Learned estimates of DFT results (not simulated directly).

At the ML-r2SCAN meta-GGA level, amorphous SiO2/HfO2 with a dipole layer of U oxide (3.6×10¹⁴ cations/cm²) (remark: a learned potential made the glass; this method failed a lab check; the HfO2 is largely crystalline) shows a threshold shift of -0.257 V.
At the ML-r2SCAN meta-GGA level, (In,Ra)Ox-inserted amorphous SiO2/HfO2 (inserted cations: 75% In, 25% Ra) (remark: a learned potential made the glass; this method failed a lab check; the HfO2 is largely crystalline) shows a threshold shift of -0.572 V.
According to ML-r2SCAN meta-GGA, (Be,Tl)Ox-inserted amorphous SiO2/HfO2 (inserted cations: 75% Be, 25% Tl) (remark: a learned potential made the glass; this method failed a lab check; the HfO2 is largely crystalline) has a threshold shift of -0.296 V.
At the ML-r2SCAN meta-GGA level, (Na,Tb)Ox-inserted amorphous SiO2/HfO2 (inserted cations: 75% Na, 25% Tb) (remark: a learned potential made the glass; this method failed a lab check; the HfO2 is largely crystalline) shows a threshold shift of -1.353 V.
According to ML-r2SCAN meta-GGA, (Nb,Ga)Ox-inserted amorphous SiO2/HfO2 (inserted cations: 75% Nb, 25% Ga) (remark: a learned potential made the glass; this method failed a lab check; the HfO2 is largely crystalline) has a threshold shift of -0.093 V.
According to ML-r2SCAN meta-GGA, (Ac,Nb)Ox-inserted amorphous SiO2/HfO2 (inserted cations: 50% Ac, 50% Nb) (remark: a learned potential made the glass; this method failed a lab check; the HfO2 is largely crystalline) has a threshold shift of -0.388 V.
At the ML-r2SCAN meta-GGA level, (Sr,V)Ox-inserted amorphous SiO2/HfO2 (inserted cations: 50% Sr, 50% V) (remark: a learned potential made the glass; this method failed a lab check; the HfO2 is largely crystalline) shows a threshold shift of -0.622 V.
At the ML-r2SCAN meta-GGA level, amorphous SiO2/HfO2 with a mixed-oxide dipole layer (50% Nb, 50% Sm, 10.9×10¹⁴ cations/cm²) (remark: a learned potential made the glass; this method failed a lab check; the HfO2 is largely crystalline) shows a threshold shift of -0.253 V.
At the ML-r2SCAN meta-GGA level, (V,Po)Ox-inserted amorphous SiO2/HfO2 (inserted cations: 75% V, 25% Po) (remark: a learned potential made the glass; this method failed a lab check; the HfO2 is largely crystalline) shows a threshold shift of -0.601 V.
At the ML-r2SCAN meta-GGA level, (Nb,P)Ox-inserted amorphous SiO2/HfO2 (inserted cations: 75% Nb, 25% P) (remark: a learned potential made the glass; this method failed a lab check; the HfO2 is largely crystalline) shows a threshold shift of -0.325 V.
At the ML-r2SCAN meta-GGA level, (P,Y)Ox-inserted amorphous SiO2/HfO2 (inserted cations: 75% P, 25% Y) (remark: a learned potential made the glass; this method failed a lab check; the HfO2 is largely crystalline) shows a threshold shift of -0.414 V.
According to ML-r2SCAN meta-GGA, (Mo,Na)Ox-inserted amorphous SiO2/HfO2 (inserted cations: 75% Mo, 25% Na) (remark: a learned potential made the glass; this method failed a lab check; the HfO2 is largely crystalline) has a threshold shift of -0.757 V.